Machine-learning estimates, not calculations

## Fe(110) on a RbSmO2(0001) substrate
surrogate r2SCAN+rVV10 results
remark: this method failed a lab check: work of separation
work of separation: 0.5 J/m²